Predictions of a model fitted to DFT for known or invented materials (not calculations).

ZnCu$_2$SiS$_4$ (Pc, monoclinic), missing Cu atom, Δμ at the growth limit of lowest defect ΔH$_f$
functional: ML-r2SCAN with HSE06 band edges
remark: further charges may be stable
defect formation energy at mid-gap: -0.45 eV

PbNb2O6 (R3m), (20-25) surface, from the bulk band edges
functional: ML-DFT-HSE06
IP: 7.75 eV

Mo2FeH2 (Pnnm), (102) surface
functional: ML-DFT-r2SCAN
electron work function: 4.33 eV

melt-quenched amorphous Si–Sb (21 at.% Si and 79 at.% Sb)
functional: an ML model of a learned potential
mass density: 5.28 g cm⁻³

PtHg$_2$K$_2$Cl$_8$ (C2/m, monoclinic)
functional: ML-r2SCAN+rVV10
E$_{form}$: -1.27 eV/atom

GaNaGe$_7$P$_2$ (P3m1, trigonal)
functional: ML-DFT-HSE06
E$_{form}$: -0.11 eV/atom

junction between InGaSb (In content 31.25%) and InAlSb (In content 37.5%), (001) orientation, at the in-plane lattice constant of In$_{0.0625}$Al$_{0.9375}$Sb
functional: ML-HSE06 with spin–orbit coupling
remark: this method failed a lab check
valence band step from In$_{0.375}$Al$_{0.625}$Sb to In$_{0.3125}$Ga$_{0.6875}$Sb: 0.24 eV

C14H10CdN2O5 (P2/c)
functional: ML-r2SCAN+rVV10
estimated band gap: 2.94 eV

F-43m AlAs(110) on C2221 Y3TaO7(110), fit 2
functional: ML-r2SCAN+rVV10 with HSE06 band edges
valence band step from Y$_3$TaO$_7$ to AlAs: 2.80 eV

BiAg$_2$LaS$_4$ (P2/m, monoclinic), Bi-site W
functional: ML-DFT-HSE06
remark: further charges may be stable
transition level ε(1+/0) measured from the VBM: 0.70 eV

VCu$_2$RbS$_4$ (Ama2, orthorhombic), vanadium-site Mo
functional: ML-DFT-HSE06
remark: further charges may be stable
transition level ε(1+/0) measured from the VBM: 1.14 eV

1L-α-In$_2$Se$_3$ (tetrahedral In down)/RuO$_2$ (110) interface
functional: ML-r2SCAN+rVV10 with HSE06 band edges
remark: this method failed a lab check
n-type barrier height: 0.96 eV

HfAl3 on InAs(001)
functional: ML-r2SCAN with HSE06 band edges
remark: this method failed a lab check
n-type barrier height: -0.49 eV

Bi$_3$AsTe$_3$ (P6$_3$/m, hexagonal), (10$\bar{1}$0)-oriented surface, from the bulk band edges
functional: ML-DFT-HSE06
IP: 4.82 eV

MnPd4 (I4/m), (001) surface
functional: ML-DFT-r2SCAN
E$_{surf}$: 1.74 J m-2

1L-Sb$_2$Te$_3$/HfTe$_2$ interface
functional: ML-r2SCAN+rVV10 with HSE06 band edges
remark: this method failed a lab check
n-type barrier height: 0.36 eV

Sc3CoAl3 (Imm2)
functional: ML-DFT-r2SCAN
E$_{form}$: -0.40 eV/atom

junction between InGaP (In content 62.5%) and AlGaAs (Al content 31.25%), (110) orientation, at the in-plane lattice constant of GaAs
functional: ML-HSE06 with spin–orbit coupling
remark: this method failed a lab check
valence band step from Al$_{0.3125}$Ga$_{0.6875}$As to In$_{0.625}$Ga$_{0.375}$P: -0.22 eV

C$_{28}$H$_{18}$S$_6$O$_{10}$Ba$_2$ (P$\bar{1}$, triclinic)
functional: ML-r2SCAN+rVV10
estimated band gap: 1.45 eV

La15RuO16Se4S8 (Pmm2)
functional: ML-DFT-r2SCAN
E$_{form}$: -2.99 eV/atom

GaPtMn$_2$ (Fm$\bar{3}$m, cubic), neutral missing Ga atom, Ga-rich regime
functional: ML-DFT-r2SCAN
energy of formation: 1.28 eV

DyYTe$_3$ (Cmc2$_1$, orthorhombic), T/K = 300
functional: ML-r2SCAN+rVV10
monoisotopic lattice thermal conductivity: 2.22 W/(m·K)

ScCuFrF$_6$ (Imma, orthorhombic), neutral missing F atom, F-rich regime
functional: ML-DFT-r2SCAN
energy of formation: 4.25 eV

IrYCaGe$_2$ (C2/m, monoclinic), (001)-oriented surface
functional: ML-DFT-r2SCAN
E$_{surf}$: 0.92 J m-2

I4/mmm TiAl$_3$ (001)/Cmc2$_1$ Si$_2$N$_2$O (010) Schottky contact, coincidence cell 4
functional: ML-r2SCAN+rVV10 with HSE06 band edges
remark: this method failed a lab check
n-type barrier height: 3.51 eV

RhNi$_5$Zr$_2$ (Amm2, orthorhombic), (001)-oriented surface
functional: ML-r2SCAN+rVV10
E$_{surf}$: 2.54 J m-2

Cu$_2$TeO$_3$F$_2$ (Pnma, orthorhombic)
functional: ML-r2SCAN+U and HSE06
clamped-ion dielectric permittivity ε(∞): 3.61

Al on AlAs(001)
functional: ML-DFT-r2SCAN
interfacial energy per unit area (γ$_{int}$): 1.00 J m-2

K3TlPr4Te8 (R-3m)
functional: ML-r2SCAN+rVV10
average electron effective mass: 0.53 m_0

ScPt on GaN(000-1)
functional: ML-DFT-r2SCAN
interfacial energy per unit area (γ$_{int}$): 0.80 J m-2

Sc$_2$MgTe$_4$ (C2/m, monoclinic), (001)-oriented surface
functional: ML-r2SCAN+rVV10
IP: 5.45 eV